Machine-learning estimates, not calculations

2H-MoS2, In-for-Mo substitution complexed with a P-for-S substitution by ML-estimated HSE06 → pairing energy (energy released on pairing) for In_Mo′ + P_S′ + 2 h⁺ -> (In_Mo–P_S)× 0.36 eV
zinc-blende Si0.5Ge0.5, Co-for-Si substitution complexed with interstitial Li, an ordered alloy by ML-HSE06 → pairing energy (energy released on pairing) for Co_Si× + Li_i• -> (Co_Si–Li_i)• 0.27 eV
CuAu-I ordered In0.5Ga0.5As [P-4m2], N-for-As substitution complexed with interstitial Cu, an ordered alloy by ML-predicted HSE06 → pairing energy (energy released on pairing) for N_As× + Cu_i• -> (N_As–Cu_i)• 0.12 eV
beta-Ga2O3 [C2/m], Lu on Ga's site next to P on O's site by estimated HSE06 (remark: shallow levels aren't counted) → (0/1−) charge transition level below the CBM 1.44 eV
rutile SnO2 [P4_2/mnm], Fe hopping between interstitial positions, 2+ charge state by surrogate r²SCAN → migration barrier 0.62 eV
tetragonal SnO [P4/nmm], Hf hopping between interstitial positions, 4+ charge state by surrogate r²SCAN → migration barrier 1.31 eV
wurtzite AlN, Ca-for-Al substitution complexed with a W-for-Al substitution by ML-estimated HSE06 → pairing energy (energy released on pairing) for n-type limit, EF = Ec -0.4 eV
wurtzite GaN, C-for-Ga substitution complexed with a F-for-N substitution by ML-predicted HSE06 → pairing energy (energy released on pairing) for C_Ga• + F_N•• -> (C_Ga–F_N)••• 0.68 eV
h-BN [P6_3/mmc], C-for-N substitution complexed with interstitial Ni by estimated HSE06 (remark: shallow levels aren't counted) → acceptor ionization energy (0/1−) 4.06 eV
diamond-cubic Ge [Fd-3m], substitutional Ga complexed with substitutional Sb by ML-estimated HSE06 → pairing energy (energy released on pairing) for neutral pair from neutral constituents 1.19 eV
monoclinic HfO2 [P2_1/c], La-for-Hf substitution complexed with interstitial N by estimated HSE06 → pairing energy (energy released on pairing) for La_Hf′ + N_i′ -> (La_Hf–N_i)′′ 0.16 eV
4H-SiC, O-for-C substitution complexed with interstitial Fe by ML-predicted HSE06 → pairing energy (energy released on pairing) for n-type limit, EF = Ec 1.35 eV
beta-Si3N4, Li-for-Si substitution complexed with a Ti-for-Si substitution by ML-predicted HSE06 → pairing energy (energy released on pairing) for Li_Si× + Ti_Si× -> (Li_Si–Ti_Si)× 0.45 eV
diamond cubic Si, substitutional Au complexed with substitutional Au by ML-predicted HSE06 → pairing energy (energy released on pairing) for p-type limit, EF = Ev 1.26 eV
monoclinic ZrO2 [P21/c], P on Zr's site next to Si on Zr's site by ML-estimated HSE06 → pairing energy (energy released on pairing) for P_Zr• + Si_Zr• -> (P_Zr–Si_Zr)•• 0.85 eV
θ-Al2O3 [C2/m], S-for-O substitution complexed with interstitial H by ML-predicted HSE06 → pairing energy (energy released on pairing) for S_O× + H_i′ -> (S_O–H_i)′ 0.13 eV